Estimates for ideal, clean interfaces

When the Ti-ended 211 MAX-structured Ti2AlN(0001)–Li(110) interface is calculated with surrogate r²SCAN+rVV10 (remark: this method has passed no lab check, and failed one on pairs that react), the W_sep is 2.3 J m⁻². When rhombohedral NaHoS2(10-14) on a tetragonal Sr2ZnN2(001) substrate is calculated with surrogate r²SCAN+rVV10, the W_sep is 1.21 J m⁻². We ran surrogate r²SCAN+rVV10 on tetragonal Ti5Te4(100) on a palmierite-type Ba3V2O8(0001) substrate (remark: this method failed a lab check: work of separation) and found that its W_sep is 0.23 J m⁻². We ran surrogate r²SCAN+rVV10 on the fluorite-structured CaF2(110)–Ga(010) interface (remark: this method failed a lab check: a work of adhesion's change between two substrates) and found that its W_sep is 0.38 J m⁻². We ran surrogate r²SCAN+rVV10 on perovskite Ti3AlC(100) on an α-V3S(100) substrate and found that its W_sep is 3.38 J m⁻². When Pa-3 CoS2(100) on P42/mnm CrO2(100) is calculated with surrogate r²SCAN+rVV10, the W_sep is 0.49 J m⁻². When cubic HfW2(100) on a trigonal Ti3O(10-11) substrate is calculated with surrogate r²SCAN+rVV10, the W_sep is 5.3 J m⁻². When trigonal CaZn2P2(0001) on a trigonal SnS2(0001) substrate is calculated with surrogate r²SCAN+rVV10, the W_sep is 0.34 J m⁻². When AlB2-type YSi2(10-10) on a tetragonal PdHg(110) substrate is calculated with surrogate r²SCAN+rVV10, the W_sep is 1.91 J m⁻². When rhombohedral Bi(0001) on a cubic CoSi2(111) substrate is calculated with surrogate r²SCAN+rVV10, the W_sep is 0.75 J m⁻². We ran surrogate r²SCAN+rVV10 on cubic YB6(110) on a hexagonal Sc5Si3(10-10) substrate and found that its W_sep is 3.81 J m⁻². We ran surrogate r²SCAN+rVV10 on cubic MgPd(110) on an orthorhombic PtSi(100) substrate and found that its W_sep is 2.72 J m⁻². We ran surrogate r²SCAN+rVV10 on trigonal Co2AlSi2(0001) on a hexagonal Co(0001) substrate and found that its W_sep is 3.78 J m⁻². We ran surrogate r²SCAN+rVV10 on the N-ended TaN(0001) (tungsten carbide type)–Ba(110) interface (remark: this method has passed no lab check, and failed one on pairs that react) and found that its W_sep is 3.59 J m⁻². When hexagonal V2AlC(0001) on a hexagonal Hf5Si3(10-10) substrate is calculated with surrogate r²SCAN+rVV10, the W_sep is 4.83 J m⁻². When tetragonal Ti4O5(101) on a rock-salt InTe(111) substrate is calculated with surrogate r²SCAN+rVV10, the W_sep is 2.29 J m⁻².